These calculated values have been blurred a little, so none is exact.

Q: What is the approximate r2SCAN with HSE06 band edges Schottky barrier Φp for a CaGe contact to InGaP2 (001) (remark: this method failed its lab check)? A: 1.77 eV.
Approximate r2SCAN+rVV10 with HSE06 band edges Schottky barrier Φp for zircon-type ZrSiO4 (110) covered by orthorhombic Ag3Sn (001) (remark: this method failed a lab check: a barrier's change between two metals on one substrate): 4.57 eV.
Method: approximate r2SCAN with HSE06 band edges; property: Schottky barrier Φp; structure: a PtGe contact to GaSb (100) (remark: this method failed a lab check: a barrier's change between two contacts on one III–V crystal; this method failed a lab check: a barrier's change between two nitrides or other such compounds on Si or Ge); value: -0.18 eV.
The value we adopt for the approximate r2SCAN with HSE06 band edges Schottky barrier Φp of a PdGa5 contact to ZnO (10-10) (remark: this method failed its lab check) is 2.10 eV.
The approximate r2SCAN+rVV10 with HSE06 band edges value of the Schottky barrier Φp for Cmcm ZrSi2(021) on I4/mmm Bi2O2Se(101) (remark: this method failed a lab check: a barrier's change between two metals on one substrate) is about 1.70 eV.
For the Schottky barrier Φp for rhombohedral Bi2Se3 (0001) covered by trigonal Sb2Te (0001) (remark: this method failed a lab check: a barrier's change between two metals on one substrate), the approximate r2SCAN+rVV10 with HSE06 band edges value is 0.9 eV.
With approximate r2SCAN with hybrid band edges, the valence band discontinuity (barrier for holes from WS2 into Be0.5Zr0.5O1.09N0.27) for the a-Be0.5Zr0.5O1.09N0.27/WS2 monolayer heterojunction (remark: a learned potential made the glass; this method failed its lab check) is about 1.03 eV.
With exchange and correlation described by approximate r2SCAN with HSE06 band edges, the Schottky barrier Φp for ZrNi2Ga on SiGe(001) (remark: this method failed its lab check) is 0.96 eV.
In approximate r2SCAN+rVV10 with HSE06 band edges, the Schottky barrier Φp associated with monolayer α-In2Se3 (octahedral In down) on WSi2(110) (remark: the sheet didn't stay whole; this method failed a lab check: a barrier's change between two contacts, against spectra) is 2.27 eV.
The approximate r2SCAN with HSE06 band edges result for the Schottky barrier Φp of a RhGa contact to AlGaN2 (0001) (remark: this method failed its lab check) is about 2.8 eV.
When a NbNi3 contact to β-Ga2O3 (001) (remark: this method failed its lab check) is treated with approximate r2SCAN with HSE06 band edges, the Schottky barrier Φp is 3.98 eV.
The valence band discontinuity (barrier for holes from Si into Ta0.7La0.3O2.2) obtained with approximate r2SCAN with hybrid band edges for the a-Ta0.7La0.3O2.2/Si heterojunction (remark: a learned potential made the glass; this method failed its lab check) is about 3.64 eV.
Within the approximate r2SCAN with HSE06 band edges approximation, the Schottky barrier Φp for a Sc3Si5 contact to Si (100), with Bi segregated at the interface (remark: this method failed its lab check) takes the value about 1.34 eV.
We consider tetragonal Ga2AsP (100) [zincblende (110)] covered by body-centered tetragonal In (001) (remark: this method failed a lab check: a barrier's change between two metals on one substrate), for which the approximate r2SCAN+rVV10 with HSE06 band edges Schottky barrier Φp is 1.0 eV.
The entry for rhombohedral Sb2Te3 (0001) covered by fluorite-type NiSi2 (111) (remark: this method failed a lab check: a barrier's change between two metals on one substrate) records the approximate r2SCAN+rVV10 with HSE06 band edges Schottky barrier Φp as 0.4 eV.
